Approximate values from a learned model for real and hypothetical materials (not first-principles results)

[ML-HSE06] AuInSe2 (P42/m), (100) surface, from the bulk band edges: ionization potential (IP) = 6.49 eV
[ML-r2SCAN] BeSiN2 (beryllium silicon nitride) (I-42d), (101)-oriented surface, from the bulk band edges: ionization potential (IP) = 7.48 eV
[ML-r2SCAN+rVV10] Al3AsSe3 (P21/m), (001)-oriented surface, from the bulk band edges: ionization potential (IP) = 5.72 eV
[ML-HSE06] CuSiO3 (copper metasilicate) (R-3), (11-20)-oriented surface, from the bulk band edges: ionization potential (IP) = 9.11 eV
[ML-HSE06] La2Au5I21 (P2/c), (10-2)-oriented surface, from the bulk band edges: ionization potential (IP) = 6.63 eV
[ML-r2SCAN+rVV10] Ca2CdN2 (Cmc21), (010)-oriented surface, from the bulk band edges: ionization potential (IP) = 3.44 eV
[ML-r2SCAN+rVV10] K2TeI6 (potassium hexaiodotellurate) (Aem2), (010)-oriented surface, from the bulk band edges: ionization potential (IP) = 6.12 eV
[ML-HSE06] KTl3(SeO3)2 (C2/m), (20-3) surface, from the bulk band edges: ionization potential (IP) = 5.63 eV
[ML-r2SCAN+rVV10] Mg4CaO5 (R-3m), (10-17)-oriented surface, from the bulk band edges: ionization potential (IP) = 4.77 eV
[ML-HSE06] C15H9Cl2NO3 (P-1), (001)-oriented surface, from the bulk band edges: ionization potential (IP) = 5.99 eV
[ML-HSE06] Ca2ScBe4In4N9 (Cmc21), (110)-oriented surface, from the bulk band edges: ionization potential (IP) = 4.95 eV
[ML-r2SCAN+rVV10] CsZnP (P63/mmc), (11-20)-oriented surface, from the bulk band edges: ionization potential (IP) = 3.09 eV
[ML-HSE06] AgScGeO4 (I-4), (100)-oriented surface, from the bulk band edges: ionization potential (IP) = 8.16 eV
[ML-HSE06] AlAsS3 (Pnma), (001)-oriented surface, from the bulk band edges: ionization potential (IP) = 6.36 eV
[ML-HSE06] BaZn2Ge2O7 (Cmcm), (110) surface, from the bulk band edges: ionization potential (IP) = 7.94 eV
[ML-r2SCAN] KVO3NH3 (P21/c), (010)-oriented surface, from the bulk band edges: ionization potential (IP) = 6.23 eV